Ti9As16 (space group P2/m) by ML-r2SCAN+rVV10 → predicted energy gap 0.0 eV
InPSb (Sb fraction 0.875)/Cd0.875Mg0.125S0.1875Te0.8125 interface (substrate: In0.125Al0.875Sb(001)) by ML-HSE06 + spin-orbit coupling (remark: this method failed a lab check) → hole barrier from InP0.125Sb0.875 into Cd0.875Mg0.125S0.1875Te0.8125 0.9 eV
crystalline Lu3HfN4/a-Al2O3 interface by ML-r2SCAN (remark: a learned potential made the glass) → unrelaxed Wad 1.7 J m-2
Be5Au on InP(001) by ML-r2SCAN with HSE06 band edges (remark: this method failed a lab check) → n-type Schottky barrier height 0.3 eV
MnAlSi (space group P4/nmm) by ML-HSE06 → high-frequency dielectric constant 16
Y2MgHfS6 (space group P21/c) by ML-r2SCAN → r2SCAN-BTE orientationally averaged lattice thermal conductivity at room temperature in the isotopically pure limit 2.0 W/(m K)
Ca(OCN)2 (space group C2/c) by ML-GW (G0W0@r2SCAN) → predicted energy gap 6.8 eV
amorphous Si38Co48Zr14 by ML-r2SCAN (remark: a learned potential made the glass) → energy of formation from the elements -0.4 eV per atom
amorphous Ti83Zn17 oxide by ML-r2SCAN (remark: a learned potential made the glass) → low-frequency dielectric constant 30
Hf2TiZn5 (space group I4/mmm) by ML-r2SCAN → bulk modulus B 118 GPa
AgCrZrS4 (space group Imma), at T = 300 K by ML-r2SCAN+rVV10 → monoisotopic lattice thermal conductivity 2.5 W/(m K)
Sc3Bi5O12 (space group I-43m) by ML-r2SCAN and HSE06 → static relative permittivity 26
TaWSi (space group Pnma) by ML-r2SCAN → free-carrier plasma frequency 4.1 eV
Na/ZnO(000-1) by ML-r2SCAN with HSE06 band edges (remark: this method failed a lab check) → n-type Schottky barrier height 0.3 eV
K2ZrSnTe4 (space group Pbcm) by ML-r2SCAN+rVV10 → effective mass of electrons 0.7 m_e
NiAl(110)/BiOCl(001) (matlockite type) interface by ML-r2SCAN+rVV10 with HSE06 band edges → n-type Schottky barrier height 0.3 eV
amorphous As0.2Te0.11Se0.69 by an ML model of a learned potential → density 4.4 g/cm3
potassium hexafluoroiridate(V) (KIrF6) (space group R-3) by ML-r2SCAN → hole effective mass 24 m_e
Nb3Sn(110) on top of SiC2N4(100) by ML-r2SCAN+rVV10 (remark: this method failed a lab check) → work of interfacial separation 2.6 J m-2
amorphous Al0.53Te0.47O1.735 by ML-r2SCAN with HSE06's shift (remark: a learned potential made the glass; this method failed a lab check) → predicted optical band gap (Tauc) 3.9 eV
Ta/AlGaN2(0001) by ML-r2SCAN → interfacial energy -0.4 J m-2
SiSn2GeTe3Se3 (space group P4/nmm) by ML-PBEsol + spin-orbit coupling → ρ(300 K) 75 uOhm cm
TaB2(0001)/NaCl(100) interface by ML-r2SCAN+rVV10 with HSE06 band edges (remark: this method failed a lab check) → n-type Schottky barrier height 2.3 eV
amorphous Al0.52Ti0.24Sr0.18Hf0.06O1.56 by ML-r2SCAN+rVV10 (remark: a learned potential made the glass) → modulus of elasticity in tension 107 GPa